Neural-network predictions for possibly hypothetical materials:

Calculations on amorphous As66Mg28La6 oxide with an ML model of a learned potential yield a dens. of 3.75 g/cm3.
Calculations on amorphous Pb35Si5Se60 with an ML model of a learned potential yield a dens. of 5.12 g/cm3.